Machine-learning estimates for known or invented materials (not calculations).

Crystal; Symmetry; Case; Functional; Remark; Acceptor level (0/-1) above Ev [eV]
Sr2Bi2O7; Imma, orthorhombic; Li-for-Sr substitution (LiSr); ML-DD-RSH-CAM; further charges may be stable; 1.76
Ca3Ag2Zn2P4; P-3m1, trigonal; Ag-on-Zn antisite defect (AgZn); ML-HSE06; further charges may be stable; 0.00
Ag2ZnSiTe4; I-4, tetragonal; Mg-for-Zn substitution (MgZn); ML-HSE06; further charges may be stable; 1.81
GaSi2P; R3m, rhombohedral; Ge-for-P substitution (GeP); ML-r2SCAN+rVV10 with HSE06 band edges; further charges may be stable; 0.08
CuCrSnS3; Pnma, orthorhombic; S-on-Sn antisite defect (SSn); ML-HSE06; further charges may be stable; 0.53
MgSe2O5; Pbcn; Cl on O's site; ML-HSE06; further charges may be stable; 2.69
ScSiSe3; R-3, rhombohedral; As-for-Se substitution (AsSe); ML-HSE06; further charges may be stable; 1.07
Cu3Ga3Te4Se2; C2, monoclinic; Zr-for-Ga substitution (ZrGa); ML-r2SCAN+rVV10 with HSE06 band edges; further charges may be stable; 1.28
Sr4Ce3PuN8; R-3m, rhombohedral; vacancy on the N sublattice (VN); ML-r2SCAN with HSE06 band edges; further charges may be stable; 1.86
Sr5Ca3Cd2P5F5; P-1, triclinic; Fe-for-Ca substitution (FeCa); ML-r2SCAN with HSE06 band edges; further charges may be stable; 1.61
Al5C3N; P63/mmc; Ni on Al's site; ML-r2SCAN with HSE06 band edges; further charges may be stable; 0.79
CuMg2AlSe4; I-42m; P on Se's site; ML-HSE06; further charges may be stable; 1.07